A fitted model's guesses for materials that may not exist (not simulated directly).

We ran ML-r2SCAN on Mn3Bi2O9 (C2/m) and found that its largest atomic moment is 2.46 μB. When Ir6Ga11AlHf4Ca4 (P4/nbm) is calculated with ML-r2SCAN, the largest atomic moment is 0.121 μB. We ran ML-r2SCAN on Mn4LaC3 (P4/mmm) and found that its largest atomic moment is 2.59 μB. When MnHgAs4O12 (P-31m) is calculated with ML-r2SCAN, the largest atomic moment is 4.2 μB.